Estimates for ideal, clean interfaces

With surrogate r2SCAN+rVV10, we obtain for CuZn(110) on PdCoO2(01−12) (delafossite structure) (remark: this method has passed no lab check, and failed one on pairs that react) a W_sep of 2.24 J/m2.

Calculations on cubic InP(110) on top of hexagonal CdS(11-20) with surrogate r2SCAN+rVV10 yield a W_sep of 0.58 J/m2.

With surrogate r2SCAN+rVV10, we obtain for Pm-3m SrMg(111) on P6/mmm YCu5(10-10) a W_sep of 2.17 J/m2.

With surrogate r2SCAN+rVV10, we obtain for Imma NiFe2O4(100) [spinel (110)] on F-43m LiAlGe(110) a W_sep of 2.35 J/m2.

Calculations on cubic LaMg(110) on top of trigonal MgAl2C2(10-11) with surrogate r2SCAN+rVV10 (remark: this method failed a lab check: work of separation) yield a W_sep of 1.63 J/m2.

Calculations on NaCl-type ThSe(100) on top of orthorhombic NiSi(111) with surrogate r2SCAN+rVV10 yield a W_sep of 2.4 J/m2.

Calculations on Fdd2 PdF4(010) on P2/c ScTaO4(010) with surrogate r2SCAN+rVV10 yield a W_sep of 1.59 J/m2.

With surrogate r2SCAN+rVV10, we obtain for orthorhombic Mo2C(010) on top of orthorhombic Rh2O3(001) (remark: this method failed a lab check: work of separation) a W_sep of 3.97 J/m2.

Calculations on P63/mmc Cd(10-10) on Cmcm CaTi2O4(001) with surrogate r2SCAN+rVV10 yield a W_sep of 1.18 J/m2.

Calculations on AgMg(110) on MoN(10−11) (δ-MoN structure) with surrogate r2SCAN+rVV10 (remark: this method has passed no lab check, and failed one on pairs that react) yield a W_sep of 2.43 J/m2.

Calculations on rutile IrO2(110) on top of cubic MgSe2(100) with surrogate r2SCAN+rVV10 (remark: this method failed a lab check: work of separation) yield a W_sep of 1.96 J/m2.

Calculations on hexagonal Mg(0001) on top of trigonal SrMg2Sb2(0001) with surrogate r2SCAN+rVV10 (remark: this method failed a lab check: work of separation) yield a W_sep of 0.68 J/m2.